Q: What does ML-r²SCANh give for Al₂AgLiSe₄ (space group #7)?
A: The volume is 24.0 Å³ per atom.

Task: estimate the ML-r²SCAN+U result for Al2V5Mo7P14O51 (space group P1).
Answer: volume 12.0 Å³ per atom

Task: estimate the ML-optB86b-vdW result for Li₃KSeO₅ (space group #4).
Answer: volume 11.9 Å³ per atom

Task: estimate the ML-DFT (r2SCAN) result for V₂Al₂₀Sc₈Mg₁₄Sr₇ (space group #123).
Answer: volume 22.7 Å³ per atom